Surrogate-model predictions

## 4H-SiC, Be on the C sublattice and Zr substituting for C on neighbouring sites
ML-HSE06 results
binding energy of the -1 complex: 1.33 eV

## α-quartz SiO2, beryllium on the silicon site beside aluminum in place of one silicon atom
ML-predicted HSE06 results
binding energy (positive if they attract) (between neutral defects): 1.42 eV

## wurtzite GaN [P63mc], 1NN complex of the Ag-on-Ga substitution with Lu on the Ga sublattice
ML-predicted HSE06 results
pair binding energy (Ag_Ga(-1) + Lu_Ga(0) → Ag_Ga–Lu_Ga(-1)): 0.12 eV

## cubic BN, Ba in place of one B atom paired with a S_N substitution
ML-HSE06 results
remark: shallow levels aren't counted
E(+1/0) − E_VBM: 1.75 eV

## bixbyite In2O3, Mn_In-Ti_In pair
estimated HSE06 results
binding energy of the +2 complex: -0.23 eV

## alpha-Al2O3, Cl_i-Ni_i pair
ML-predicted HSE06 results
remark: shallow levels aren't counted
energy of the +3/+2 transition above the valence band top: 2.2 eV

## β-Ga2O3 [No. 12], defect pair of vanadium in an interstitial position and a substitutional fluorine impurity at the oxygen site
ML-hybrid DFT (HSE06) results
binding energy (positive if they attract) (between neutral defects): 0.14 eV

## C [Fd-3m], nearest-neighbor pair of a Te atom occupying a C site and Be in place of one C atom
ML-estimated HSE06 results
binding energy, neutral complex from neutral partners: 8.22 eV

## Ge [Fd-3m], C in interstitial configuration with charge -2, diamond-cubic
ML-r2SCAN results
migration energy: 0.58 eV

## rutile TiO2 [P42/mnm], As on Ti's site next to F on O's site
estimated HSE06 results
binding energy with the Fermi level at mid-gap: 0.02 eV

## Cu2O [Pn-3m], Sc on Cu's site next to interstitial N
surrogate HSE06 results
neutral complex dissociation energy: 1.53 eV

## tungstenite (WS2) [P63/mmc], vacancy of S next to interstitial Cr
estimated HSE06 results
charge-neutral pair binding energy: 2.21 eV

## fluorite CaF2, Mg on Ca's site next to Ti on Ca's site
ML-estimated HSE06 results
neutral complex dissociation energy: 0.2 eV

## HfO2 [Pca21], Ag interstitial, q = +2, polar orthorhombic
ML-estimated r2SCAN results
migration barrier: 1.66 eV

## zinc-blende InP [F-43m], Ge substituting for In beside a Ga_P substitution
ML-predicted HSE06 results
binding energy, neutral complex from neutral partners: 1.41 eV

## crystalline InGaZnO4, with Ga and Zn ordered in rows, Mg on Zn's site next to Y on In's site
ML-estimated HSE06 results
charge-conserving binding energy for Mg_Zn(0) + Y_In(+1) → Mg_Zn–Y_In(+1): 0.01 eV